Surrogate-model predictions

Formula; Functional; Work of separation [J/m²]
RbSmO2(0001)/tetragonal HfO2(101) junction; ML-predicted r²SCAN+rVV10; 0.4